Machine-learning estimates for known or invented materials

Calculations on Pn3̄m SiC₂N₄(110) covered by I23 Bi₁₂GeO₂₀(110) with ML-r2SCAN+rVV10 (remark: this method failed a lab check) yield a work of separation of 0.5 J/m².
Calculations on Pm-3m PrMg(110) on P-6m2 TaN(11-20), fit 2 with ML-r2SCAN+rVV10 (remark: this method failed a lab check) yield a work of separation of 3.1 J/m².
Calculations on P3₂21 SiO₂(101̄0) covered by F4̄3m InSb(110) with ML-r2SCAN+rVV10 (remark: this method failed a lab check) yield a work of separation of 1.3 J/m².
Calculations on P4/nmm HfSiS(001) covered by Fm3̄m Rh(100) with ML-r2SCAN+rVV10 (remark: this method failed a lab check) yield a work of separation of 2.4 J/m².
With ML-r2SCAN+rVV10, we obtain for Cmcm La₃TaO₇(100) covered by I4/mmm TiAl₃(112) (remark: this method failed a lab check) a work of separation of 0.9 J/m².
Calculations on P3̄m1 Ag₂F(011̄1) covered by R3̄m Ba₃As₂O₈(0001) with ML-r2SCAN+rVV10 (remark: this method failed a lab check) yield a work of separation of 0.6 J/m².
Calculations on P4₂/mnm MgH₂(100) covered by Pnma CaTiO₃(100) with ML-r2SCAN+rVV10 (remark: this method failed a lab check) yield a work of separation of 1.6 J/m².
With ML-r2SCAN+rVV10, we obtain for Fm-3m Pd(111) on P-421m BaTe3(100) (remark: this method failed a lab check) a work of separation of 2.2 J/m².
With ML-r2SCAN+rVV10, we obtain for P4₂/nmc ZrO₂(101) covered by P6₃/mmc Ta₂GaC(0001) (remark: this method failed a lab check) a work of separation of 2.3 J/m².
Calculations on Pmn2₁ AgCd₂GaS₄(110) covered by Fm3̄m RbCl(100) with ML-r2SCAN+rVV10 (remark: this method failed a lab check) yield a work of separation of 0.3 J/m².
With ML-r2SCAN+rVV10, we obtain for P63/mmc Ti(10-10) on Fd-3m ZnGa2O4(100) (remark: this method failed a lab check) a work of separation of 4.9 J/m².
Calculations on I4/mmm ZrH2(101) on Fm-3m PbSe(110) with ML-r2SCAN+rVV10 (remark: this method failed a lab check) yield a work of separation of 1.0 J/m².
Calculations on Fd3̄m ZnGa₂O₄(111) covered by Fm3̄m Au(111) with ML-r2SCAN+rVV10 (remark: this method failed a lab check) yield a work of separation of 1.7 J/m².
Calculations on C2/m As₂Te₃(001) covered by P4₂/mnm RuO₂(100) with ML-r2SCAN+rVV10 (remark: this method failed a lab check) yield a work of separation of 0.6 J/m².
Calculations on I4₁/a ZrGeO₄(001) covered by Fm3̄m Cu(110) with ML-r2SCAN+rVV10 (remark: this method failed a lab check) yield a work of separation of 1.0 J/m².
Calculations on Fm3̄m HgF₂(110) covered by C2/c SrSiO₃(100) with ML-r2SCAN+rVV10 (remark: this method failed a lab check) yield a work of separation of 1.2 J/m².
With ML-r2SCAN+rVV10, we obtain for R3m GeTe(112̄0) covered by R3̄m MgAl₂Se₄(0001) (remark: this method failed a lab check) a work of separation of 0.2 J/m².
Calculations on P63/mmc TiSe(10-10) on Pna21 ZnSiN2(010) with ML-r2SCAN+rVV10 (remark: this method failed a lab check) yield a work of separation of 1.2 J/m².
Calculations on I4̄2m Cu₂HgSiTe₄(103) covered by Fm3̄m LiBr(110) with ML-r2SCAN+rVV10 (remark: this method failed a lab check) yield a work of separation of 0.3 J/m².
With ML-r2SCAN+rVV10, we obtain for I4/mmm Pa(110) covered by R3̄m Ti₅Al₂C₃(0001) (remark: this method failed a lab check) a work of separation of 3.6 J/m².
Calculations on I4/mmm TiAl₃(112) covered by P6/mmm NbAu₂(101̄0) with ML-r2SCAN+rVV10 (remark: this method failed a lab check) yield a work of separation of 4.0 J/m².
Calculations on Pnma PbBi₂S₄(100) covered by Cmcm ZrSi₂(021) with ML-r2SCAN+rVV10 (remark: this method failed a lab check) yield a work of separation of 0.9 J/m².
Calculations on Pn3̄m SiC₂N₄(100) covered by Cmcm CaSO₄(010) with ML-r2SCAN+rVV10 (remark: this method failed a lab check) yield a work of separation of 0.7 J/m².
Calculations on I4̄2d CdGeAs₂(100) covered by Pm3̄m YPt₃(110) with ML-r2SCAN+rVV10 (remark: this method failed a lab check) yield a work of separation of 2.9 J/m².